compound	space group	case	method	remark	result
ZnNi2O5	Cmcm	(1 1 0)-oriented surface, from the bulk band edges	ML-HSE06	-	E_vac − E_VBM 6.42 eV
LiH (100)/Ba2TiO4 (10-1) junction	-	-	ML-r²SCAN+rVV10	this method failed a lab check	interface separation energy 0.69 J m-2
amorphous Al39Sr36Sb25 oxynitride with 11% N	-	-	ML-r2SCAN	a learned potential made the glass	estimated energy gap including band tails 2.88 eV
BeCr2HgWS6	P2_1/c	(0 0 1)-oriented surface	ML-r2SCAN	-	E_vac − E_VBM 5.20 eV
Ca2MgPb	Fm-3m	(111) surface	ML-r2SCAN	-	surface formation energy 0.62 J m-2
Cr2TeO6	Pbcn	(120) surface	ML-r2SCAN	-	surface formation energy 1.41 J m-2
BaAu2Zn2	P21/m	(100) surface	ML-r2SCAN	-	surface formation energy 0.73 J m-2
BaS (100)/PbS (111) junction	-	-	ML-r²SCAN+rVV10	this method failed a lab check	interface separation energy 0.49 J m-2